Machine-learning estimates for possibly hypothetical materials.

PdZnBiSe3 [P212121], Pt atom occupying a Zn lattice site; ML-hybrid DFT (HSE06) (remark: further charges may be stable); (+/0) donor level above the valence band 0.31 eV
Rh(111) on ZnAl2O4(001) (spinel structure); ML-r²SCAN+rVV10 with HSE06 band edges; Schottky barrier Φn 2.96 eV
Y0.5Bi0.5InO3–KNbO3 heterointerface on KTa0.75Sb0.25O3(001); an ML model of a dielectric-dependent hybrid + spin-orbit coupling (remark: this method failed a lab check); valence band offset (Y0.5Bi0.5InO3 relative to KNbO3) 0.71 eV
Tl2Nb4O11 [P-1]; ML-DFT (r2SCAN); total (electronic + ionic) dielectric constant 46.8
AlCd2MgTe4 [P21212], temperature: 300; ML-r²SCAN+rVV10; average LTC at 300 K excluding isotope scattering, from r2SCAN Boltzmann transport calculations 2.36 W/mK
NaNb2Cd2PbCl12 [P-31c]; ML-hybrid DFT (HSE06); predicted band gap 1.22 eV
a-Te0.68Si0.29Ge0.03; ML-r²SCAN+rVV10 (remark: a learned potential made the glass); gravimetric density 4.55 g/cm3
Au4Cu3Zn2 [P-3m1], (11-20) surface; ML-DFT (r2SCAN); work function Φ 4.88 eV
Fe3GaTa5Ca3Si8 [Cmmm]; ML-DFT (r2SCAN); modulus of elasticity in shear 81 GPa
LuScRb2O4 [P-3m1]; ML-DFT (r2SCAN); effective mass of electrons 0.73 m0
ZnFe5 [P4/mmm]; ML-DFT (r2SCAN); ħω_p 5.78 eV
Hf(0001) on Sn-ended SrSnO3(010) (orthorhombic perovskite structure); ML-r²SCAN+rVV10 with HSE06 band edges; Schottky barrier Φn 0.08 eV